compound, symmetry, functional, result
CsScHgSe3, #63, ML-r2SCAN+rVV10, bulk/shear modulus ratio 1.6
Zr2Ag4Te3Se3, P-1, ML-r2SCAN+rVV10, Young modulus 38 GPa
TiTa2Al, #216, ML-r2SCAN, interband contribution to ε_2 at 3 eV 18
La2PbTi2O8, #166, ML-HSE06, sub-bandgap reflectance 0.13
LaAl3In2CuPd5, #166, ML-r2SCAN, atomic volume 18 A^3/atom
BaPd5Zn4, P4/mmm, ML-r2SCAN, Poisson ratio 0.35
YbAgMg2, #156, ML-r2SCAN, spectral reflectance R(λ) at 650 nm 75 %
Y6Ga4Ni2Hg3S20, #173, ML-r2SCAN shifted to the HSE06 gap, refractive index n_c at 589 nm 2.7